# Learned estimates of DFT results for materials that may not exist (not simulated directly)

Calculations on cubic GaP(110) deposited on tetragonal CaO2(001) with ML-r²SCAN+rVV10 with HSE06 band edges yield a hole barrier from GaP into CaO2 of 1.23 eV.